Estimated by a model fitted to DFT

## TaNi$_{2}$(001)/RbHoO$_{2}$(10$\bar{1}$1) junction
ML-r²SCAN+rVV10 results
remark: this method failed a lab check: work of separation
work of separation: 0.7 J/m²

## In(001)/hexagonal MoS$_{2}$(0001) junction
ML-r²SCAN+rVV10 results
remark: this method failed a lab check: work of separation
work of separation: 0.41 J/m²